Estimates, from a fitted model

Each compound, then its ML-estimated direct gap [electronvolts]
CuTbMgSe₃, 2.05
SbNO, 3.03
SrBaGe, 0.53
TiAg3S4, 2.13
AgMg2InTe4, 1.95
Ba₀.₃₄₄₈Ca₁.₃₇₉₂H₂.₄₄₇Br, 4.05
Nd₂RbK₃Te₅, 1.79
Tl2SSe2, 1.33
Ga2CoOs2Se4S4, 0.89
Al₆GeTe₁₁, 1.25
Ga₂Tl₂OS₃, 2.52
Cs₂AgBiI₃.₃₅Br₂.₆₅ [#225], 2.19
Li₅AsBr₂, 2.79
Fe1.1V0.9F3, 2.81
Zr₀.₇₇Ti₀.₂₃S₃, 1.86
BrSSc, 3.32
HfPH [#166], 1.60
Si₀.₁Sn₀.₉S [#62], 1.52
Ba₂P₃HN₆, 4.91
Rb₂AgBiI₂Cl₄, 2.88
In₀.₀₄SSn₀.₉₆, 1.26
Bi₂ZnS₄, 1.70
PrLa₂NaGeO₇, 5.62
Co₀.₇₇Cr₀.₂₃ReO₄, 1.27
Nb2PdS6, 0.73
NiGa2Se4, 1.17
ReCaO₄, 1.50
TbAl0.2Mn0.8O3, 1.91
SnBeN₂ [#33], 3.11
CsSr2Nb0.75As2.25O10 [P4/mmm], 4.77
PtK₂C₄N₄F₂, 4.69
AgMg₂HoTe₄ [#121], 1.86